Compound; Space group; Case; Functional; Median mean free path of heat-carrying phonons [nm]
ordered Zr0.5Ti0.5O3; Pm; at T = 300 K; ML-r²SCAN+rVV10; 11
ordered Hf0.75Ti0.25O2; P-4; at T = 300 K; ML-r²SCAN+U; 9
NdTiF3; Pnma; at T = 300 K; ML-r²SCAN+U; 20
PbSc2Te4; P2/m; at T = 300 K; ML-r²SCAN; 14
Rb2Re3S6; C2/c; at 300 K; ML-r²SCAN; 28
KRbCa2OsO6; P2_1/m; at T = 300 K; ML-r²SCAN; 18
Tb3TaO7; Pnma; at T = 300 K; ML-r²SCAN; 21
Sr4Cr2B2O13; P2_1/c; at T = 300 K; ML-r²SCAN; 6